# A fitted model's guesses for possibly hypothetical materials

| formula | space group | case | theory | surface energy [J/m^2] |
|---|---|---|---|---|
| MnSi | C2/m | (010) surface | ML-r²SCAN | 1.70 |
| monoclinic Pt7 Ru1 Sr16 | Cm | (001) surface plane | ML-r²SCAN | 0.44 |
| SrAgCuSiTe4 | P31 | (11-20) surface | ML-r²SCAN | 0.33 |
| orthorhombic Ge2 Mg1 Rh5 | Immm | (100) surface plane | ML-r²SCAN | 1.64 |